Rough figures, taken from calculations and perturbed at random

compound	symmetry	system	functional	E_CBM - E(+/0) [eV]
wurtzite GaN	P63mc	P on N's site next to a vacancy of N	approximate HSE06	0.55